{"formula": "Ag3PdGaO4", "sg": "P-1, No. 2", "case": "T = 300 K", "xc": "ML-r2SCAN", "isotopically pure lattice thermal conductivity [W/mK]": 4}
{"formula": "amorphous Si–La–Ti–O–N (23.5 at.% Si, 13.5 at.% La, 1.5 at.% Ti, 44.3 at.% O and 17.2 at.% N)", "xc": "ML-r2SCAN", "remark": "a learned potential made the glass", "per-atom formation energy [eV/atom]": -2.7}
{"formula": "KAgTe(010) surface", "sg": "Pmm2, No. 25", "xc": "ML-r2SCAN", "E_vac − E_VBM [eV]": 3.8}
{"formula": "Sr3Al2N4", "sg": "P212121, No. 19", "xc": "ML-r2SCAN", "hole effective mass mp* [m_0]": 4}